| Formula | Symmetry | System | Method | Ionization potential [eV] |
|---|---|---|---|---|
| Bi₄Mg₅Ba | P-3m1 | (0001) surface plane | ML-r2SCAN+rVV10 | 4.13 |